Surrogate-model predictions

ScAl$_{3}$(110)/CuTe(001) was studied in estimated r2SCAN+rVV10, where its work of separation equals 1.1 J/m².
CuMnAs(100)/YGa$_{2}$(10$\bar{1}$1) was studied in estimated r2SCAN+rVV10, where its work of separation equals 2 J/m².
Pnma LaFeO3(100) on I-42d ZnSnP2(110) was studied in estimated r2SCAN+rVV10, where its work of separation equals 1.4 J/m².
Hf(0001) in contact with rutile-type IrO$_{2}$(110) was studied in estimated r2SCAN+rVV10 (remark: this method has passed no lab check, and failed one on pairs that react), where its work of separation equals 5.7 J/m².
FeAl$_{3}$Si$_{2}$(001)/SrSnO$_{3}$(101) was studied in estimated r2SCAN+rVV10 (remark: this method failed a lab check: work of separation), where its work of separation equals 2.7 J/m².
YbHg(110)/SrSn(010) was studied in estimated r2SCAN+rVV10, where its work of separation equals 1.2 J/m².
Pd(111) in contact with TiAl-terminated antiperovskite-type Ti$_{3}$AlC(111) was studied in estimated r2SCAN+rVV10 (remark: this method has passed no lab check, and failed one on pairs that react), where its work of separation equals 5.3 J/m².
Within estimated r2SCAN+rVV10, R-3m Y2C(10-14) on P63/mmc VP(10-10) is found to have a work of separation of 2.1 J/m².
Ag(111)/InGaP$_{2}$(100) [zincblende (110)] was studied in estimated r2SCAN+rVV10 (remark: this method failed a lab check: work of separation), where its work of separation equals 1.2 J/m².
Within estimated r2SCAN+rVV10, Bi$_{2}$GeO$_{5}$(100)/K$_{2}$Se(110) is found to have a work of separation of 0.9 J/m².
Within estimated r2SCAN+rVV10, Imm2 Cu2GeTe3(010) on Pnma GeS(001) (remark: this method failed a lab check: work of separation) is found to have a work of separation of 0.3 J/m².
TiIr$_{3}$(100)/KGa$_{3}$(112) was studied in estimated r2SCAN+rVV10 (remark: this method failed a lab check: work of separation), where its work of separation equals 3.6 J/m².
Within estimated r2SCAN+rVV10, HfH$_{2}$(112)/TiW(100) [bcc (100)] is found to have a work of separation of 3.7 J/m².
Within estimated r2SCAN+rVV10, Ru(0001) on Cu2O(111) (cuprite structure) (remark: this method failed a lab check: a work of adhesion's change between two substrates) is found to have a work of separation of 2.4 J/m².
PdAs$_{2}$(110)/ScB$_{2}$(10$\bar{1}$1) was studied in estimated r2SCAN+rVV10, where its work of separation equals 2.3 J/m².
Within estimated r2SCAN+rVV10, V$_{3}$B$_{2}$(110)/Ti$_{2}$GaC(0001) is found to have a work of separation of 5.4 J/m².
Within estimated r2SCAN+rVV10, Fm-3m LaTe(100) on Fm-3m NaCl(100) (remark: this method failed a lab check: work of separation) is found to have a work of separation of 0.2 J/m².
Within estimated r2SCAN+rVV10, Cu$_{3}$NbS$_{4}$(110)/cubic LaAlO$_{3}$(110) is found to have a work of separation of 1.1 J/m².
I4/mmm In(101) on Pm-3m HoHg(111) was studied in estimated r2SCAN+rVV10, where its work of separation equals 2 J/m².
Ni(111) in contact with cubic perovskite-type KMgF$_{3}$(110) was studied in estimated r2SCAN+rVV10 (remark: this method failed a lab check: a work of adhesion's change between two substrates), where its work of separation equals 0.6 J/m².
Within estimated r2SCAN+rVV10, Pb(111)/TiSi(110) is found to have a work of separation of 1.5 J/m².
Within estimated r2SCAN+rVV10, Cmcm ZrSi(001) on I4/m CsAgO(101) (remark: this method failed a lab check: work of separation) is found to have a work of separation of 1.5 J/m².
TaIr$_{3}$(100)/K$_{3}$OI(100) was studied in estimated r2SCAN+rVV10 (remark: this method failed a lab check: work of separation), where its work of separation equals 2.6 J/m².
Within estimated r2SCAN+rVV10, SrMg$_{2}$Bi$_{2}$(0001)/ZnSe(110) is found to have a work of separation of 0.6 J/m².
NdGa$_{2}$(0001)/δ-NbN(100) was studied in estimated r2SCAN+rVV10, where its work of separation equals 2 J/m².
Within estimated r2SCAN+rVV10, TiSe$_{2}$(0001)/NdCd(111) is found to have a work of separation of 1.9 J/m².
MgPd(110)/PrAlO$_{3}$(10$\bar{1}$4) was studied in estimated r2SCAN+rVV10 (remark: this method failed a lab check: work of separation), where its work of separation equals 1.4 J/m².
Within estimated r2SCAN+rVV10, Pm-3n Nb3Sn(111) on P6/mmm LaGa2(0001) is found to have a work of separation of 3.7 J/m².
Zn(0001) in contact with Zr-terminated orthorhombic perovskite-type CaZrO$_{3}$(010) was studied in estimated r2SCAN+rVV10 (remark: this method failed a lab check: a work of adhesion's change between two substrates), where its work of separation equals 0.8 J/m².
Within estimated r2SCAN+rVV10, Li$_{2}$ZrF$_{6}$(10$\bar{1}$1)/Nb$_{2}$O$_{5}$(001) is found to have a work of separation of 1.5 J/m².
TaAs$_{2}$(10$\bar{1}$)/PmPo(100) was studied in estimated r2SCAN+rVV10, where its work of separation equals 1.3 J/m².
Within estimated r2SCAN+rVV10, Pnma NiSi(001) on Pmc21 ScAlN2(110) [wurtzite (10-10)] (remark: this method failed a lab check: work of separation) is found to have a work of separation of 3.1 J/m².